Output of a DFT surrogate.

ML-r²SCAN gives Cu2ZnGaAlSe5 (P1) an electronic permittivity by r2SCAN of 7.84. ML-r2SCAN+rVV10 gives monolayer SnO on ZrSiSe a unrelaxed work of separation of 0.34 J/m². ML-r2SCAN+rVV10 gives ClHf4S (P2/m) a formation energy of -0.92 eV per atom. ML-r²SCAN predicts that Ba4Cu3Ta (I4/mmm) has a bulk modulus of 23.3 GPa. ML-r2SCAN with HSE06 band edges gives O-site Cl in Lu2O5Zr (Cmcm) (remark: further charges may be stable) a transition level above valence band (0/-1) of 5.27 eV. ML-r²SCAN predicts that Ge2Hf (Cmcm) has a resistivity at 300 K of 26.5 μΩ cm. ML-r2SCAN with HSE06's shift predicts that non-crystalline hafnium silicon aluminum oxide (Hf0.53Si0.43Al0.04O1.98) (remark: a learned potential made the glass; this method failed a lab check) has an estimated Tauc gap of 5.91 eV. ML-r²SCAN gives AcLaO12Sc2W2 (Imm2) an electronic permittivity of 4.73.